1. R-3 ScCl3(0001) on P-6m2 GaSe(0001): ML-r²SCAN+rVV10 with HSE06 band edges valence offset (film less substrate) -3.53 eV
2. antimony triiodide (0001)/strontium oxide (100) heterojunction: ML-r²SCAN+rVV10 with HSE06 band edges valence offset (film less substrate) -1.03 eV
3. Pnma LaScO3(100) on P3221 SiO2(10-11), fit 2: ML-r²SCAN+rVV10 with HSE06 band edges valence offset (film less substrate) 1.77 eV
4. P-3m1 SnS2(0001) on Fm-3m MgO(100): ML-r²SCAN+rVV10 with HSE06 band edges valence offset (film less substrate) -0.69 eV
5. calcium tungstate (001)/copper germanium selenide (010) heterojunction: ML-r²SCAN+rVV10 with HSE06 band edges valence offset (film less substrate) -3.81 eV
6. tetragonal barium titanate (110)/triclinic HZO(101) [baddeleyite (-101)] heterojunction: ML-r²SCAN+rVV10 with HSE06 band edges valence offset (film less substrate) 0.00 eV
7. potassium bromide (100)/ScAuSn(100) heterojunction: ML-r²SCAN+rVV10 with HSE06 band edges valence offset (film less substrate) -4.81 eV
8. potassium nickel trifluoride (100)/BaPdS₂(010) heterojunction: ML-r²SCAN+rVV10 with HSE06 band edges valence offset (film less substrate) -3.16 eV
9. Ba₄Ta₂O₉(101̄2)/indium antimonide (110) heterojunction: ML-r²SCAN+rVV10 with HSE06 band edges valence offset (film less substrate) -2.77 eV
10. barium hexafluorogermanate (112̄0)/cobalt aluminate (111) heterojunction: ML-r²SCAN+rVV10 with HSE06 band edges valence offset (film less substrate) -4.92 eV
11. P-3m1 Tm2O2S(01-11) on I-42m Cu2WS4(001): ML-r²SCAN+rVV10 with HSE06 band edges (remark: 4f levels left out) valence offset (film less substrate) 0.61 eV
12. Fm-3m Cs2PbCl6(100) on P4/nmm NdSF(001), fit 2: ML-r²SCAN+rVV10 with HSE06 band edges (remark: 4f levels left out) valence offset (film less substrate) -0.85 eV